Hg0.1875Mg0.8125S/In0.75Ga0.25As on GaAs(001)
functional: ML-HSE06 + spin-orbit coupling
remark: this method failed a lab check
Ev(Hg0.1875Mg0.8125S) - Ev(In0.75Ga0.25As): -2.08 eV

In0.5Ga0.5As/GaAs0.5625Sb0.4375 on AlAs(001)
functional: ML-HSE06 + spin-orbit coupling
remark: this method failed a lab check
Ev(In0.5Ga0.5As) - Ev(GaAs0.5625Sb0.4375): -0.40 eV

In0.6875Al0.3125As0.375Sb0.625/InSb heterojunction grown on InAs(001)
functional: ML-HSE06 + spin-orbit coupling
remark: this method failed a lab check
Ev(In0.6875Al0.3125As0.375Sb0.625) - Ev(InSb): -0.52 eV

Ga0.5625Al0.4375As/GaAs heterojunction grown on In0.962Ga0.038P(110)
functional: ML-HSE06 + spin-orbit coupling
remark: this method failed a lab check
Ev(Al0.4375Ga0.5625As) - Ev(GaAs): -0.24 eV